orthorhombic Ir$_{3}$Ga$_{9}$Al$_{5}$La$_{3}$ (Cmmm) by ML-r2SCAN -> Debye temperature 355 K
monoclinic Pt$_{4}$La$_{11}$Ge$_{6}$ (C2/m) by ML-r2SCAN -> ratio of bulk modulus to shear modulus 2.40